Calculated results with some random noise added

| Compound | Case | Method | Remark | Result |
|---|---|---|---|---|
| monoclinic HfO₂ | interstitial vanadium diffusion, q=+2, unpaired electrons: 3 | approximate r²SCAN | - | energy barrier for migration along [1 0 1] 2.2 eV |
| zinc-blende BAs | Snᵢ migration, q=+2 | approximate HSE | r2SCAN's barrier changed by +1.13 eV from the smaller supercell to the larger, so it may not be converged in the cell's size; In r2SCAN the search met a form with two or more host atoms on other elements' sites, 2.9 eV under the path's top | barrier to long-range migration in three dimensions 3.2 eV |